Machine-learning estimates, not calculations

4H-carborundum, F_{C}–In_{C}; estimated HSE06 hybrid DFT (remark: shallow levels aren't counted); (+3/+2) triple donor level above the valence band 0.23 eV
monoclinic hafnium dioxide, Nb_{Hf}–W_{Hf}; ML-predicted HSE06 hybrid DFT; complex binding energy for Fermi level at the host's own trapped hole's level (positive if bound) -0.23 eV
wurtzite beryllium monoxide in P63mc, interstitial gallium diffusion, 3+ charge state; ML-HSE06 hybrid DFT; migration barrier 1.68 eV
bixbyite indium sesquioxide, C_{In}–Fe_{In}; ML-estimated HSE06 hybrid DFT; complex binding energy for C_{In}⁺² + Fe_{In}⁺¹ → (C_{In}–Fe_{In})⁺³ (positive if bound) 0.09 eV
indium gallium zinc oxide in P2/m, indium-site tungsten neighboring vanadium in an interstitial position, ordered alloy structure; ML-predicted HSE06 hybrid DFT (remark: shallow levels aren't counted); (+1/0) donor level above the valence band 2.89 eV
elemental silicon-I, F_{Si}–Mn_{i}; surrogate HSE06 hybrid DFT (remark: shallow levels aren't counted); (+2/+1) double donor level above the valence band 0.08 eV
beta-trisilicon tetranitride in P63/m, K_{i}–K_{i}; ML-HSE06 hybrid DFT (remark: shallow levels aren't counted); (+2/0) transition level below the conduction band 1.86 eV
zircon-type hafnium(IV) silicate in I41/amd, interstitial copper diffusion, neutral charge state; ML-r2SCAN meta-GGA; migration barrier 0.15 eV
rutile GeO2 in P42/mnm, Be on Ge's site next to interstitial Li; estimated HSE06 hybrid DFT; complex binding energy for neutral pair from neutral constituents (positive if bound) 4.04 eV
ordered Hf0.5Zr0.5O2 in Pc, Be_{Zr}–Mg_{Zr}, ordered alloy structure; ML-HSE06 hybrid DFT; complex binding energy for neutral pair from neutral constituents (positive if bound) 1.88 eV
alpha-aluminium oxide in R-3c, aluminum-site gallium neighboring vanadium in an interstitial position; ML-HSE06 hybrid DFT; complex binding energy for Ga_{Al}⁰ + vanadium_{i}⁻¹ → (Ga_{Al}–vanadium_{i})⁻¹ (positive if bound) 1.52 eV
MgO in Fm-3m, Be on Mg's site next to Ga on Mg's site; ML-HSE06 hybrid DFT (remark: shallow levels aren't counted); (+1/-1) transition level below the conduction band 1.18 eV
w-aluminium nitride, Fe_{Al}–v_{Al}; ML-HSE06 hybrid DFT; complex binding energy for Fe_{Al}⁰ + v_{Al}⁻² → (Fe_{Al}–v_{Al})⁻² (positive if bound) 0.4 eV
monoclinic zirconium oxide, Ge_{Zr}–Re_{Zr}; surrogate HSE06 hybrid DFT; complex binding energy for Ge_{Zr}⁻² + Re_{Zr}⁺¹ → (Ge_{Zr}–Re_{Zr})⁻¹ (positive if bound) 0.52 eV
zircon-type ZrSiO4, Ti_{Zr}–v_{Si}; estimated HSE06 hybrid DFT; complex binding energy for Ti_{Zr}⁰ + v_{Si}⁻⁴ → (Ti_{Zr}–v_{Si})⁻⁴ (positive if bound) 0.63 eV
disilicon dinitride oxide in Cmc21, Cl_{O}–K_{i}; ML-predicted HSE06 hybrid DFT (remark: shallow levels aren't counted); (0/-2) transition level above the valence band 6.12 eV